Learned estimates of DFT results (not simulated directly).

[ML-DFT (r2SCAN)] monoclinic Ag₂SrGeSe₂S₂ (C2) (remark: without LO-TO splitting): highest Γ-point phonon frequency = 378 cm^-1